Surrogate-model predictions for materials that may not exist (not simulated directly)

We ran ML-r2SCAN on Ba2BiIrO6 (Cc) and found that its plasma frequency is 0.59 eV.